Task: estimate the ML-RPBE result for the (11-20) face of PbRb₄Cl₆ (R-3c).
Answer: adsorption energy of atomic chlorine at the GGA-RPBE level 0.6 eV

Task: estimate the ML-r²SCAN result for the (110) face of Ni₁₂In₃Zn₂Sc (F-43m).
Answer: energy of adsorption of CO (r²SCAN meta-GGA) -2.3 eV

Q: What does ML-BEEF-vdW, on RPBE's structures give for the (0001) face of AuRh₂ (P-3m1)?
A: The CO adsorption energy (BEEF-vdW) is -0.6 eV.

Q: What does an ML model of the study of adsorption in HSE06+D4 (starting from r²SCAN+rVV10's structures) give for the (20-21) surface of Zr2TcAl3 (P63/mmc)?
A: The E_ads of CO (HSE06+D4) is -2.7 eV.

Q: What does ML-r²SCAN give for the (113) face of SnRh₅Si (P4/mmm)?
A: The energy of oxygen adsorption with the regularized-restored SCAN (r²SCAN) functional is 0.1 eV.

Q: What does ML-r²SCAN give for the (111) face of Au₃Sc (Pm-3m)?
A: The energy of adsorption of CO (r²SCAN meta-GGA) is -0.8 eV.

Task: estimate the ML-RPBE result for the (001) face of Zr₂MgS₄ (Pna2₁).
Answer: OOH adsorption energy (RPBE) 2.6 eV

Task: estimate the ML-r²SCAN result for the (001) surface of TmWO4Br (C2/m).
Answer: energy of hydrogen adsorption with the regularized-restored SCAN (r²SCAN) functional 0.6 eV